KLiMnSe2 (#119) | ML-HSE06 | predicted band gap 3.3 eV